- monoclinic B5H6N6 (P2/c, #13): ML-r2SCAN with spin–orbit coupling conduction spin splitting coefficient α 0.0000 eV Å
- triclinic SrNa2BaAs2 (P1, #1): ML-r2SCAN with spin–orbit coupling conduction spin splitting coefficient α 0.0750 eV Å
- CuGaTeSe (Cc): ML-r2SCAN with spin–orbit coupling conduction spin splitting coefficient α 0.5938 eV Å
- triclinic Ca11H13C2SN5O3 (P-1, #2): ML-r2SCAN with spin–orbit coupling conduction spin splitting coefficient α 0.0000 eV Å
- C13H12IFO3S (P-1): ML-r2SCAN with spin–orbit coupling conduction spin splitting coefficient α 0.0000 eV Å
- orthorhombic SnGaCl4 (Pnma, #62): ML-r2SCAN with spin–orbit coupling conduction spin splitting coefficient α 0.0000 eV Å
- triclinic C12K11IN2O (P-1, #2): ML-r2SCAN with spin–orbit coupling conduction spin splitting coefficient α 0.0000 eV Å
- tetragonal TiK2I2Br4 (I4/mmm, #139): ML-r2SCAN with spin–orbit coupling conduction spin splitting coefficient α 0.0000 eV Å
- trigonal ZrCaTeO6 (P-31c, #163): ML-r2SCAN with spin–orbit coupling conduction spin splitting coefficient α 0.0000 eV Å
- rhombohedral LaHICl (R3m, #160): ML-r2SCAN with spin–orbit coupling conduction spin splitting coefficient α 0.1337 eV Å
- monoclinic BiYK2S4 (P2/m, #10): ML-r2SCAN with spin–orbit coupling conduction spin splitting coefficient α 0.0000 eV Å
- orthorhombic NaRbF6 (Pnma, #62): ML-r2SCAN with spin–orbit coupling conduction spin splitting coefficient α 0.0000 eV Å
- monoclinic CdBF4 (P21/c, #14): ML-r2SCAN with spin–orbit coupling conduction spin splitting coefficient α 0.0000 eV Å
- KGe2(NbO4)3 (R-3c): ML-r2SCAN with spin–orbit coupling conduction spin splitting coefficient α 0.0000 eV Å
- monoclinic Al2Ca2Ba2O7 (P21/c, #14): ML-r2SCAN with spin–orbit coupling conduction spin splitting coefficient α 0.0000 eV Å
- BaGeF4 (P-1): ML-r2SCAN with spin–orbit coupling conduction spin splitting coefficient α 0.0000 eV Å
- monoclinic SnGa2Cl8 (C2/m, #12): ML-r2SCAN with spin–orbit coupling conduction spin splitting coefficient α 0.0000 eV Å
- triclinic RbK2TeH (P-1, #2): ML-r2SCAN with spin–orbit coupling conduction spin splitting coefficient α 0.0000 eV Å
- tetragonal Fe2MnS4 (I-4, #82): ML-r2SCAN with spin–orbit coupling conduction spin splitting coefficient α 0.0611 eV Å
- rhombohedral C12H30Cl3CoAs6 (R-3, #148): ML-r2SCAN with spin–orbit coupling conduction spin splitting coefficient α 0.0000 eV Å
- monoclinic NpCs3Cl6 (C2/m, #12): ML-r2SCAN with spin–orbit coupling conduction spin splitting coefficient α 0.0000 eV Å
- NaLi3AgBS4 (R3): ML-r2SCAN with spin–orbit coupling conduction spin splitting coefficient α 0.0685 eV Å
- triclinic KC6O3BH2Br2 (P-1, #2): ML-r2SCAN with spin–orbit coupling conduction spin splitting coefficient α 0.0000 eV Å
- tetragonal AuK2PSe4 (I-4, #82): ML-r2SCAN with spin–orbit coupling conduction spin splitting coefficient α 0.1821 eV Å
- trigonal BiB2O4F (P32, #145): ML-r2SCAN with spin–orbit coupling conduction spin splitting coefficient α 0.6153 eV Å
- monoclinic SnTiF6 (P2/c, #13): ML-r2SCAN with spin–orbit coupling conduction spin splitting coefficient α 0.0000 eV Å
- rhombohedral Ba2ZnAs2O6 (R-3m, #166): ML-r2SCAN with spin–orbit coupling conduction spin splitting coefficient α 0.0000 eV Å
- RbK4AuP2 (P63/mmc): ML-r2SCAN with spin–orbit coupling conduction spin splitting coefficient α 0.0000 eV Å
- monoclinic Tl2SeHI (P21/m, #11): ML-r2SCAN with spin–orbit coupling conduction spin splitting coefficient α 0.0000 eV Å
- orthorhombic TiSi31C32 (Pnma, #62): ML-r2SCAN with spin–orbit coupling conduction spin splitting coefficient α 0.0000 eV Å
- monoclinic CdCa2F6 (P21/c, #14): ML-r2SCAN with spin–orbit coupling conduction spin splitting coefficient α 0.0000 eV Å
- monoclinic AlNa2CsAs2 (C2/c, #15): ML-r2SCAN with spin–orbit coupling conduction spin splitting coefficient α 0.0000 eV Å